Estimates, from a fitted model

Columns: ML-estimated conduction-band effective mass [m₀]; ML-estimated atomic volume [Å³]; ML-estimated E_g [electron-volts]; ML-estimated melting point [kelvins]
In₀.₄Al₁.₆Se₃: 0.255 25.5 2.83 1300
Al₀.₈₆Ga₀.₁₄N: 0.346 10.59 5.50 2500
K2TeCdRh2S4: 0.99 23.2 1.19 1200
Hg₅In₂O₈ (space group #216): 0.368 14.96 2.02 1100
Cd₁.₂Mg₀.₂₅In₁.₁Sn₀.₄₅O₄: 0.215 12.86 3.00 1700
Zn0.96Co0.04I2: 2.62 36.9 3.89 740
Sm₂N₂.₄₈₆Bi₀.₀₈: 0.490 15.99 1.34 2000
K₂La₂GeS₆: 1.45 26.9 3.13 1300
RbEuSe₂ (space group #166): 1.03 31.1 1.51 1400
NaBeP: 0.58 17.20 2.08 1400
Cd₁.₁₅In₀.₄₂₅Sc₁.₂₇₅Sn₀.₁₅O₄: 0.365 12.78 4.00 1900
Cd₁.₀₉₂₅Zn₀.₀₅₇₅In₁.₇Sn₀.₁₅O₄: 0.216 13.30 3.14 1800
CdTe₀.₇₈Se₀.₂₂ (space group #216): 0.100 32.0 1.43 1400
Cd0.7Sr0.75In1.1Sn0.45O4: 0.270 13.26 3.23 1800
YNaPd₆O₈: 0.67 11.76 0.38 1600
MgGeAs₂ (magnesium germanium diarsenide): 0.096 24.3 1.49 1100
CoTeS₄: 1.32 20.8 1.33 830
Ga₇Sb₂P₅: 0.208 22.4 1.73 1300
InP₀.₉₄Sb₀.₀₆: 0.068 25.8 1.21 1200
Hg₀.₄₆Ca₀.₆₉In₁.₇Sn₀.₁₅O₄: 0.274 12.89 3.27 1700
RbSmTe2: 0.491 38.0 2.21 1500
Zn2.51Cd1.49Se4: 0.129 24.6 2.21 1500
Hf₀.₁₅Mg₀.₆Cd₀.₅₅In₁.₇O₄: 0.257 12.63 3.43 2000
Cd₂Ga₂S₅: 0.203 22.1 2.95 1200
Pb0.92Ge0.08Se: 0.052 28.4 0.23 1300
Ag₂PbF₄: 0.68 15.97 3.65 740
ZnInFeO₄: 2.58 11.61 2.22 1800
ZrGe₀.₉₅Sn₀.₀₅Te₄: 0.383 29.3 0.50 1200
Ce₄Ga₃Br₁₃: 14.1 31.8 2.77 860
La₃SiCl₅: 1.41 28.9 1.05 1300